ML estimates for known or invented materials (not first-principles results)

Calculations on PrTmO3 (R3c) with ML-r2SCAN yield a hole mass of 2.7 m_e.

Calculations on paired W-on-Pb and Pb-on-W antisites in Ba15PbCu8W8O48 (Pm) (charge: 0) with ML-r2SCAN+U yield an energy to exchange two nearby atoms of 3.2 eV.

With ML-HSE06 + spin-orbit coupling, we obtain for the Ge0.1875Si0.8125/Mg0.25Zn0.75Se heterojunction grown on GaAs(110) (remark: this method failed a lab check) a hole barrier from the first layer into the second of 1.2 eV.

With ML-r2SCAN+rVV10 with HSE06 band edges, we obtain for OsP2(010) on top of TlCl(100), fit 2 a valence offset (film less substrate) of -0.2 eV.